Estimates from a network trained on simulations for materials that may not exist

KH2PO3S (Cm) by ML-DFT-r2SCAN → static dielectric constant 5.9
Ba2InTaO6 (C2/m, #12) by ML-DFT-r2SCAN → static dielectric constant 28
SrBe2Al2N4 (P4/m, #83) by ML-DFT-HSE06 → static dielectric constant 15
Ra2Ca8CdIn2Te14 (I-42m, #121) by ML-r2SCAN+rVV10 → static dielectric constant 14